Within ML-r2SCAN+rVV10 with HSE06 band edges, the N_Se defect in WSe2 (P63/mmc) (remark: further charges may be stable) is found to have a (0/1−) defect level above the top of the valence band of 0.28 eV.
Within ML-r2SCAN+U, FeSi5O12 (P2) is found to have a me* of 21.5 m0.